Neural-network predictions for real and hypothetical materials

In0.125Al0.6875Ga0.1875As0.5625P0.4375/ZnSe0.8125Te0.1875 on GaAs(001); ML-HSE06 + SOC (remark: this method failed a lab check); electron barrier from the first layer into the second: -0.06 eV
Sm2OSF2 (P6_3/m); ML-r2SCAN (remark: without LO-TO splitting); top optical phonon: 543 cm-1
Zr2N2Se (P6_3/mmc), O(N) center, optimal growth conditions for forming the defect; ML-r²SCAN with HSE06 band edges (remark: further charges may be stable); formation energy with Fermi level in mid gap: -0.84 eV
AgZn2GaS4 (I-42m), V(Ag) center; ML-r²SCAN with HSE06 band edges (remark: further charges may be stable); transition level above valence band (0/-1): 0.21 eV
amorphous Al86Sc10Si4 oxynitride with 50% N; ML-r²SCAN with HSE06's shift (remark: a learned potential made the glass; this method failed a lab check); predicted Tauc gap: 4.33 eV
GeSi7 (R3m); ML-r2SCAN; static permittivity: 11.9
amorphous B0.59Si0.28Ca0.13O1.58; ML-r²SCAN with HSE06's shift (remark: a learned potential made the glass; this method failed a lab check); predicted Tauc gap: 7.30 eV
PdBi2 contact to 1L lead iodide; ML-r²SCAN+rVV10; unrelaxed work of separation: 0.22 J/m²
La5NiAg2 (Pbam); ML-r2SCAN; predicted band gap: 0.00 eV
iridium ditelluride contact to 1L tungsten disulfide; ML-r²SCAN+rVV10; unrelaxed work of separation: 0.30 J/m²
Y2ThGe12O4 (R-3m), temperature: 300; ML-r2SCAN; mean lattice thermal conductivity with one isotope of each element at 300 K by the Boltzmann equation in r2SCAN: 12.3 W/(m K)
Zn4MoO7 (R3), In(Zn) center, optimal growth conditions for forming the defect; ML-r²SCAN with HSE06 band edges (remark: further charges may be stable); formation energy with Fermi level in mid gap: -0.44 eV
Hf2SiB (I4_1md), (310)-oriented surface; ML-r2SCAN; adsorption energy of CO by r2SCAN: -2.52 eV
Zn9Cu43Sn3Ge (Cmcm); ML-r2SCAN; plasma frequency: 5.58 eV
SrPtAs (P-6m2); ML-r2SCAN; plasma frequency: 5.05 eV
amorphous silicon calcium oxynitride (Si0.72Ca0.28O0.688N0.688); ML-r²SCAN with HSE06's shift (remark: a learned potential made the glass; this method failed a lab check); predicted Tauc gap: 5.07 eV